Machine-learning estimates, not calculations

Compound & Space group & Case & Functional & Result \\
\hline
Ge & - & Ni_i with charge +1, diamond-cubic & ML-predicted r2SCAN & activation energy for migration 0.14 eV \\
SiC & - & interstitial In in the +3 charge state, 3C & ML-predicted r2SCAN & migration barrier 3.19 eV \\
β-Si3N4 & - & Hf(i) in charge state 0 & ML-estimated r2SCAN & rate-limiting migration barrier 0.64 eV \\
fluorite CaF2 & - & Ta(Ca) diffusing via V(Ca) carrying total charge +1 & ML-predicted HSE06 & migration barrier 2.99 eV \\
ZnTe & F-43m & migration of interstitial Pd, zinc-blende, charge +1 & estimated HSE06 & diffusion barrier 0.31 eV \\
silicon & - & mobile interstitial Cl in charge state -1 & ML-predicted r2SCAN & activation energy for migration 1.1 eV \\
tetragonal SrTiO3 & - & diffusing Ta interstitials, q = +2 & surrogate r2SCAN & long-range migration barrier 2.16 eV \\
ZnO & - & N_O bound to a nearest-neighbour O vacancy [+3], wurtzite & ML-r2SCAN & migration energy 1.48 eV \\
TiN & - & Hf on Ti moving with a neighbouring V_Ti, rock-salt & ML-predicted r2SCAN & migration barrier 4.57 eV \\
Ag & Fm-3m & tin hopping via vacancies, fcc, on Ag's site, paired with a vacancy of Ag & surrogate r2SCAN & migration barrier 0.62 eV \\
NiSi2 & Fm-3m & K migration by the vacancy mechanism, fluorite-type, on Si's site, paired with a vacancy of Si & estimated r2SCAN & hopping barrier for long-range diffusion 2.04 eV \\
HfZrO4 & Pc & Cd_i carrying total charge +2, ordered ferroelectric & ML-r2SCAN & migration barrier 1.62 eV \\